# Output of a DFT surrogate (not first-principles results)

[ML-r2SCAN+rVV10] amorphous niobium barium oxide (Nb0.87Ba0.13O2.305) (remark: a learned potential made the glass): density (d) = 4.45 g cm⁻³